Estimates, from a fitted model

# ML-estimated Young's modulus [GPa]; ML-estimated Debye temperature Θ_D [kelvins]
TiAu3: 139, 218
RbCa2FeN2 [#136]: 67, 317
InCr3: 153, 368
Nb0.94W0.06Co2: 288, 446
K3Sr2Nb3FeN8: 95, 350
CdVSi [#63]: 166, 380
Y0.06Zr0.94: 91, 270
CaGe0.9Si0.1: 82, 331
AlCoCu2B2W4: 329, 410
Na6CdO4: 74, 404
Sn2.776Ni5.149Hf0.0576Sc0.0144: 153, 319
NaNi3Si6: 154, 505
Ba0.42K0.58Fe2As2: 80, 272
Fe2CS: 168, 440
C2GeZr3: 282, 560
Pr2Ge2O7: 140, 423
TiNbSb: 147, 300
Ba2YNi3O7: 154, 377
Ti13O24: 242, 758
Gd2Al2.1Ge4.9: 97, 277
Zn8Mn5: 123, 349
H10PdC4: 16.2, 269
SrMnSi: 79, 308
Fe0.2Cu2SiMo0.8: 209, 369